Approximate values: calculated results with some random noise added.

If you need the VBO (barrier for holes from the semiconductor into the insulator) for the GaSb–a-La0.6Be0.4O1.3 interface (remark: a learned potential made the glass; this method failed its lab check), approximate r2SCAN with hybrid band edges gives about 2.39 eV.
As for Im-3m Cr(110) on Pm-3m RbAu(110) (remark: this method failed a lab check: a barrier's change between two metals on one substrate), the hole Schottky barrier with approximate r2SCAN+rVV10 with HSE06 band edges comes out at 0.1 eV.
Our approximate r2SCAN+rVV10 with HSE06 band edges estimate of the hole Schottky barrier for P63/mmc Re(0001) on R3m GeTe(11-20) (remark: this method failed a lab check: a barrier's change between two metals on one substrate) is 0.12 eV.
Checked the approximate r2SCAN+rVV10 with HSE06 band edges hole Schottky barrier for PdCoO2 (01-12) on a CuScO2 (10-10) substrate (remark: this method failed a lab check: a barrier's change between two metals on one substrate) and got 1.8 eV.
We report the approximate r2SCAN with HSE06 band edges hole Schottky barrier for VAu2 on top of GaN (000-1) (remark: this method failed its lab check) as 1.58 eV.
With exchange and correlation described by approximate r2SCAN with HSE06 band edges, the hole Schottky barrier for In on top of 6H-SiC (000-1) (remark: this method failed its lab check) is 0.62 eV.
Checked the approximate r2SCAN with HSE06 band edges hole Schottky barrier for ReSi on H-terminated diamond(001) (remark: this method failed its lab check) and got about 0.0 eV.
Q: What is the approximate r2SCAN+rVV10 with HSE06 band edges hole Schottky barrier for the NiAl (110)–SnSe monolayer interface (remark: this method failed a lab check: a barrier's change between two contacts, against spectra)? A: 1.16 eV.
Note that the approximate r2SCAN with hybrid band edges VBO (barrier for holes from the semiconductor into the insulator) for the GaN–a-Al0.9Y0.1O0.91N0.39 interface (remark: a learned potential made the glass) is 0.5 eV.
With approximate r2SCAN with HSE06 band edges, the hole Schottky barrier for HfIr3 on top of SiGe (001) (remark: this method failed its lab check) is 0.5 eV.
The short answer is that the approximate r2SCAN with HSE06 band edges hole Schottky barrier for Mo3Os on Si(111) (remark: this method failed its lab check) is 0.82 eV.
The table lists the approximate r2SCAN+rVV10 with HSE06 band edges hole Schottky barrier for Ho (10-10) on a monoclinic Al2O3 (100) substrate (remark: this method failed a lab check: a barrier's change between two metals on one substrate; 4f levels left out) as 4.83 eV.
What does approximate r2SCAN with HSE06 band edges give for the hole Schottky barrier of the a-ZrO2/NbOs interface (remark: a learned potential made the glass; doubtful)? about 4.13 eV.
When PdCoO2 (0001) on a Nb2O5 (100) substrate (remark: this method failed a lab check: a barrier's change between two metals on one substrate) is treated with approximate r2SCAN+rVV10 with HSE06 band edges, the hole Schottky barrier is 3.59 eV.
